Estimates, from a fitted model

For each compound: ML-estimated band gap [eV]; ML-estimated mean atomic volume [Å³]; ML-estimated formation enthalpy [eV/atom]; ML-estimated bulk modulus [GPa]
ZnAg7P3S11 is 2.6 20.9 -0.35 52
Rb0.98K0.02F is 10.1 22.7 -2.88 27.7
Hf0.99Sn0.01S2 is 2.0 22.3 -1.76 38.1
Al0.4Ga0.6As is 1.9 22.6 -0.51 76
Sr0.9Ni0.1SnO3 is 4.0 12.96 -2.51 168
Ag0.05Cu0.95CI0.01SN is 3.8 17.23 0.17 37.6
WS1.9Se0.1 is 2.0 17.92 -0.88 58
As3BaFe3O12 is 1.8 13.29 -1.82 75
Ga4GeS7 is 3.2 22.0 -0.84 39.5
Pd3Bi6S10F is 0.69 22.4 -0.46 55
Ge9PH5O5 is 2.7 16.41 -0.69 26.0
Mg0.8Hg0.2Cr2S4 is 1.7 18.68 -1.06 93
Al1.95Mg0.05O3 is 8.5 8.91 -3.48 229
cubic Li2AgAs (F-43m) is 0.9 15.88 -0.55 55
K4InTe4S4 is 1.7 32.0 -0.83 18.8
AgGdSiO4 is 4.0 13.20 -2.78 115